README: all listed values are machine-learned estimates of what the stated method would give and should not be cited as calculations or measurements. Some random noise has been added.

If ML-predicted DFT-HSE06 is used for single-layer WS₂ containing Si substituting for S and Cr at a site normally held by W as nearest neighbours, the resulting binding energy (drop in energy from two distant neutral defects to one neutral pair) is about 0.7 eV.
With ML-predicted DFT-HSE06, the binding energy E_b (isolated defects minus complex) for neutral pair from neutral constituents for an O_As-Fᵢ pair in zinc-blende BAs is about 4.1 eV.
In ML-predicted DFT-HSE06, the binding energy Eb for neutral pair from neutral constituents (energy released on pairing) associated with O-site Se next to Si-site La (Se_O–La_Si) in disilicon dinitride oxide (Cmc2_1, #36) is about 0.73 eV.
The short answer is that the ML-predicted DFT-HSE06 binding energy (positive if they attract) (between neutral defects) for a tellurium atom occupying an oxygen lattice site next to an indium atom occupying a zinc lattice site in ZnO is -0.34 eV.
For the E_bind (positive means attraction) for neutral pair from neutral constituents of Au at an interstitial site next to Ti at an interstitial site in tetragonal germanium(IV) oxide, ML-predicted DFT-HSE06 yields about 1.10 eV.
The table lists the ML-predicted DFT-HSE06 complex binding energy (isolated defects minus complex) for neutral defects for an interstitial H atom paired with Si incorporated on the O sublattice (H_i–Si_O) in o-hafnium oxide (Pca2_1, #29) as about 2.7 eV.
For Y_Ti–B_i in anatase TiO2, ML-predicted DFT-HSE06 gives the binding energy (positive if they attract) (between neutral defects) as about 4.3 eV.
According to ML-predicted DFT-HSE06, the association energy (positive means attraction) for neutral defects for a complex of the sodium interstitial and the lithium interstitial in monoclinic InGaZnO4 (P2/m, compositionally ordered alloy) equals 1.0 eV.
ML-predicted DFT-HSE06 puts the pairing energy (neutral pair from neutral constituents, energy cost of separating the pair) for the Sb–Se complex (Sb_Si–Se_C) in 3C-CSi at 0.4 eV.
For the (Au(Sn)–S(i)) defect complex in α-tin(II) oxide (P4/nmm, No. 129), the complex binding energy (energy cost of separating the pair) for neutral pair from neutral constituents expected from ML-predicted DFT-HSE06 is 0.6 eV.
If you need the pair binding energy (neutral defects, energy cost of separating the pair) for the (V_S–In_Zn) defect complex in cubic ZnS, ML-predicted DFT-HSE06 gives 1.9 eV.
The pair binding energy (positive = bound) for neutral defects for Cl on O's site next to interstitial Ti in rutile TiO2 (P42/mnm), according to ML-predicted DFT-HSE06, is about -0.9 eV.
For the Ag(i)–C(Te) center in zinc-blende cadmium telluride (F-43m), the E_bind (> 0 is attractive) for neutral defects expected from ML-predicted DFT-HSE06 is 1.2 eV.
For the niobium–fluorine complex (NbGa–FSb) in GaSb-I, the binding energy Eb (neutral defects, energy released on pairing) expected from ML-predicted DFT-HSE06 is 1.2 eV.
